Approximate values: calculated results with some random noise added.

The value we adopt for the approximate HSE migration barrier in all three dimensions of migration of the Ga_C–V_C pair in diamond-cubic C (Fd-3m, No. 227, -2 charge state, unpaired electrons: 1) (remark: r2SCAN's barrier changed by -0.39 eV from the smaller supercell to the larger, so it may not be converged in the cell's size) is about 8.54 eV.
Here the migration barrier in all three dimensions for Zr interstitial migration in GaSb (+1 charge state, unpaired electrons: 3) (remark: If the spin changes on the way, to 1 unpaired electrons, the barrier in r2SCAN could be as low as 1.47 eV) is given by approximate r²SCAN as about 2.1 eV.
According to approximate r²SCAN, the migration barrier along [0 0 1] for In migration by the vacancy mechanism in ZrO2 (P21/c, monoclinic, on Zr's site, paired with a vacancy of Zr, charge -5) (remark: The guest and the vacancy have formal charges of one sign, so they may repel, and be kept together only by the definition) equals 1.8 eV.
The approximate r²SCAN prediction for the migration barrier along [0 1 0] of C migration by the interstitial mechanism in Y2O3 (Ia-3, bixbyite, charge -2) is about 1.81 eV.
The approximate HSE data give the migration barrier in all three dimensions for Ar interstitial migration in GaSb (neutral) as 1.5 eV.
At the approximate HSE level, the migration barrier in all three dimensions for Pd interstitial migration in AlAs (neutral) (remark: The lowest form's or the saddle's largest moves, in the smaller cell and then in HSE06, add up to over 0.8 Å, so HSE06's value is less sure) is about 0.2 eV.
The predicted migration barrier in all three dimensions for Mg interstitial migration in zinc-blende BN (F-43m, No. 216, +2 charge state), using approximate HSE, is about 0.93 eV.
The 2D migration barrier in the (0 0 1) plane that approximate HSE assigns to migration of the Sn_Y–V_Y pair in rhombohedral YOF (R-3m, No. 166, -2 charge state) is 3.4 eV.
If approximate r²SCAN is used for Ti interstitial migration in InP (+2 charge state, unpaired electrons: 2), the resulting migration barrier in all three dimensions is 1.00 eV.
